Learned estimates of DFT results (not calculations):

formula  method  rigid work of separation [J/m²]
Ti3C2Cl2/single-layer PdS2  ML-r2SCAN+rVV10  0.2